Surrogate-model predictions

Calculations on P on Te's site next to Ti on Cd's site in zinc-blende CdTe (space group F-43m) with ML-estimated HSE06 yield an association energy ((P_Te-Ti_Cd)^• formed from P_Te′ + Ti_Cd^••, isolated defects minus complex) of 0.82 eV.
Calculations on the boron-yttrium pair (BGe–YGe) in alpha-quartz GeO2 (space group P3_121, no. 152) with estimated HSE06 yield an association energy (Fermi level at the host's own trapped hole's level, isolated defects minus complex) of 1.1 eV.
With surrogate HSE06, we obtain for the germanium-beryllium pair (Ge_Mg–Be_i) in periclase (MgO) an association energy (neutral defects, isolated defects minus complex) of 1.93 eV.
With estimated HSE06, we obtain for F on O's site next to Sn on Cu's site in Cu2O (space group Pn-3m) an association energy (p-type limit, E_F = E_v, isolated defects minus complex) of -0.43 eV.
With ML-HSE06, we obtain for Sb on Hf's site next to Sb on Si's site in HfSiO4 (space group I41/amd) an association energy (E_F = E_v + E_g/2, isolated defects minus complex) of -0.21 eV.
With estimated HSE06, we obtain for the beryllium-tin pair (BeMo–SnMo) in molybdenite (MoS2) (space group P6_3/mmc, no. 194) an association energy ((Be_Mo-Sn_Mo)′′′ formed from Be_Mo′′ + Sn_Mo′, isolated defects minus complex) of -0.24 eV.
Calculations on the fluorine-carbon pair (F_O–C_i) in α-quartz O2Si (space group P3_221, no. 154) with ML-HSE06 yield an association energy (neutral defects, isolated defects minus complex) of 3.51 eV.
With surrogate HSE06, we obtain for the silver-tungsten pair (AgGa–WGa) in monoclinic Ga2O3 an association energy (neutral defects, isolated defects minus complex) of 4.23 eV.
With ML-estimated HSE06, we obtain for the sodium-zinc pair (NaSi–ZnSi) in beta-N4Si3 (space group P6_3/m, no. 176) an association energy ((Na_Si-Zn_Si)′′′′′ formed from Na_Si′′′ + Zn_Si′′, isolated defects minus complex) of -2.43 eV.
Calculations on the boron-copper pair (B_C–Cu_i) in C (space group Fd-3m, no. 227) with ML-HSE06 yield an association energy ((B_C-Cu_i)′ formed from B_C′ + Cu_i^×, isolated defects minus complex) of 0.32 eV.
Calculations on the silver-zinc pair (AgGe–ZnGe) in diamond-cubic Ge with surrogate HSE06 yield an association energy ((Ag_Ge-Zn_Ge)′′′ formed from Ag_Ge′ + Zn_Ge′′, isolated defects minus complex) of 0.07 eV.
Calculations on interstitial F next to interstitial Li in diamond cubic Si (space group Fd-3m) with ML-predicted HSE06 yield an association energy ((F_i-Li_i)^× formed from F_i′ + Li_i^•, isolated defects minus complex) of 0.89 eV.
With estimated HSE06, we obtain for Ba on Zr's site next to W on Zr's site in monoclinic ZrO2 (space group P21/c) an association energy (neutral defects, isolated defects minus complex) of 4.46 eV.
Calculations on the fluorine-hydrogen pair (F_i–H_i) in zinc-blende SZn (space group F-43m, no. 216) with estimated HSE06 yield an association energy (p-type limit, E_F = E_v, isolated defects minus complex) of 0.34 eV.
With surrogate HSE06, we obtain for Cu on Ga's site next to interstitial Li in wurtzite GaN (space group P63mc) an association energy ((Cu_Ga-Li_i)^• formed from Cu_Ga^× + Li_i^•, isolated defects minus complex) of 0.35 eV.
Calculations on Be on Ga's site next to Ge on Ga's site in CuAu-I ordered InGaAs2 (space group P-4m2) (an ordered alloy) with ML-predicted HSE06 yield an association energy (neutral defects, isolated defects minus complex) of 0.88 eV.